Surrogate-model predictions

| compound | space group | system | functional | remark | transition level above valence band (+2/+1) [eV] |
|---|---|---|---|---|---|
| monoclinic HfO2 | P21/c | N on O's site next to Sc on Hf's site | estimated HSE | shallow levels aren't counted | 1.68 |